Rough figures, taken from calculations and perturbed at random

Calculations on the Ta–Ca complex (Ta_Hf–Ca_Hf) in m-HfO₂ with approximate DFT-HSE06 yield a binding energy for (Ca_Hf-Ta_Hf)[2-] from Ca_Hf[2-] + Ta_Hf[0] (positive = bound) of 0.22 eV.